Surrogate-model predictions

formula & space group & case & theory & remark & result \\
\hline
HfO2 & Pca21 & substitutional Ta on the Hf site as a nearest neighbour of the Na_Hf substitutional defect & surrogate HSE06 & shallow levels aren't counted & transition level above valence band (-6/-8) 5.91 eV \\
h-BN & - & Y substituting for B and a single Cu interstitial on neighbouring sites & surrogate HSE06 & shallow levels aren't counted & 0/-1 level, VBM-referenced 4.46 eV \\